Estimated by a model fitted to DFT

Compound & Method & Remark & Ideal work of separation [J m⁻²] \\
\hline
HfIr3(100) [Pm-3m]/NbGa3(001) [I4/mmm] stack & ML-estimated r2SCAN+rVV10 & - & 5.73 \\
TiH2(112) [I4/mmm]/Au(111) [Fm-3m] stack & ML-estimated r2SCAN+rVV10 & - & 2.27 \\
Bi2OS2(001) [P4/nmm]/Cu3TaTe4(100) [P-43m] stack & ML-estimated r2SCAN+rVV10 & - & 0.54 \\
P-6m2 WC(11-20) on Pm-3m TmAu(111) & ML-estimated r2SCAN+rVV10 & - & 3.41 \\
NiS(02-21) [R3m]/Zr5Al3C(10-10) [P63/mcm] stack & ML-estimated r2SCAN+rVV10 & - & 3.25 \\
Al(100) [Fm-3m]/KDyS2(10-14) [R-3m] stack & ML-estimated r2SCAN+rVV10 & this method failed a lab check: work of separation & 0.64 \\
V3Ge(111) [Pm-3n]/ScPd3(111) [Pm-3m] stack & ML-estimated r2SCAN+rVV10 & - & 3.47 \\
RbLaSe2(0001) [R-3m]/CdBr2(0001) [P63mc] stack & ML-estimated r2SCAN+rVV10 & - & 0.13 \\
YGe3(010) [Cmcm]/NbN(100) [Fm-3m] stack & ML-estimated r2SCAN+rVV10 & - & 1.96 \\
Os(10-11) [P63/mmc]/Ru4Si3(001) [Pnma] stack & ML-estimated r2SCAN+rVV10 & - & 4.93 \\
corundum-structured Al2O3(11−20)/Sr(111) interface & ML-estimated r2SCAN+rVV10 & this method failed a lab check: a work of adhesion's change between two substrates & 1.25 \\
Pm-3m ScRh3(111) on P4/nmm NdSF(001) & ML-estimated r2SCAN+rVV10 & this method failed a lab check: work of separation & 1.97 \\
Zr3Al3C5(0001) [P63/mmc]/Ba2ZrS4(110) [I4/mmm] stack & ML-estimated r2SCAN+rVV10 & this method failed a lab check: work of separation & 1.42 \\
I4/mmm TiAl3(112) on P63/mmc Cr2AlC(0001) & ML-estimated r2SCAN+rVV10 & - & 5.04 \\
Mo2C(101)/Ag(001) interface & ML-estimated r2SCAN+rVV10 & this method has passed no lab check, and failed one on pairs that react & 2.53 \\
PtTe2(0001) [P-3m1]/Zr2Se(100) [Pnnm] stack & ML-estimated r2SCAN+rVV10 & - & 1.18 \\
Ti2GaC(0001) [P63/mmc]/K2S(111) [Fm-3m] stack & ML-estimated r2SCAN+rVV10 & this method failed a lab check: work of separation & 0.42 \\
ZrTe2(0001) [P-3m1]/Pd(110) [Fm-3m] stack & ML-estimated r2SCAN+rVV10 & - & 1.66 \\
Sb2Te(0001) [P-3m1]/LuMg(100) [Pm-3m] stack & ML-estimated r2SCAN+rVV10 & - & 2.77 \\
Fm-3m HfN(100) on P63/mmc Tl(10-10) & ML-estimated r2SCAN+rVV10 & - & 1.15 \\
Mg2GeO4(110) [Fd-3m]/YScO3(001) [Pnma] stack & ML-estimated r2SCAN+rVV10 & - & 2.84 \\
VNi3(112) [I4/mmm]/C(111) [Fd-3m] stack & ML-estimated r2SCAN+rVV10 & this method failed a lab check: work of separation & 5.75 \\
Cu(111) [Fm-3m]/NaLuS2(10-14) [R-3m] stack & ML-estimated r2SCAN+rVV10 & this method failed a lab check: work of separation & 1 \\
Ba2Nb5O9(001) [P4/mmm]/NbRuSb(110) [F-43m] stack & ML-estimated r2SCAN+rVV10 & this method failed a lab check: work of separation & 1.52 \\
V3Sb(110) [Pm-3n]/HfTe5(010) [Cmcm] stack & ML-estimated r2SCAN+rVV10 & - & 2.59 \\
Fd-3m LaPt2(110) on I4/mmm TaNi2(001) & ML-estimated r2SCAN+rVV10 & - & 3.66 \\
Ta4AlC3(0001) [P63/mmc]/NbIr(101) [P4/mmm] stack & ML-estimated r2SCAN+rVV10 & - & 4.98 \\
Fd-3m LaMg2(111) on Pnma PtSi(100) & ML-estimated r2SCAN+rVV10 & - & 3.17 \\
YF3(101) [Pnma]/Zn3Mo2O9(001) [P21/m] stack & ML-estimated r2SCAN+rVV10 & - & 0.85 \\
Ni2Si(101) [Pnma]/Ag(110) [Fm-3m] stack & ML-estimated r2SCAN+rVV10 & - & 2.47 \\
Pnma BaH2(100) on I4/mmm K2MgH4(001) & ML-estimated r2SCAN+rVV10 & - & 0.47 \\
MoP(10-10) [P-6m2]/Nd2O3(01-11) [P-3m1] stack & ML-estimated r2SCAN+rVV10 & this method failed a lab check: work of separation & 1.11 \\